Properties predicted by machine learning for real and hypothetical materials (not first-principles results)

Fm-3m SrSe(100) on I4mm Pb2ZrTiO6(110) [perovskite (100)] by ML-r2SCAN+rVV10 (remark: this method failed a lab check) -> W_sep 1.12 J/m2
Ba₃Hf₄Ti [Pmm2] by ML-r2SCAN -> Drude plasma energy ħΩ_p 2.07 eV
amorphous Pb72Si28 oxide by ML-r2SCAN with HSE06's shift (remark: a learned potential made the glass; this method failed a lab check) -> estimated Tauc gap energy ET 3.25 eV
P41212 SiO2(001) on Cmcm NbB(010), fit 4 by ML-r2SCAN+rVV10 (remark: this method failed a lab check) -> W_sep 3.02 J/m2
Li₁₆N₈Nb₂O [R3̄] by ML-r2SCAN -> εs 10.6
NdOF [R-3m] by ML-r2SCAN+rVV10 -> bulk modulus B0 139 GPa
InIrGe [Pnma] by ML-r2SCAN -> formation enthalpy -0.26 eV atom⁻¹
MgN₅ScW₂ [R3m] by ML-r2SCAN -> formation enthalpy -0.96 eV atom⁻¹